formula; space group; system; functional; isotopically pure lattice thermal conductivity [W/(m K)]
Al2TiSnO6; R3; temp. 300 K; ML-r²SCAN; 7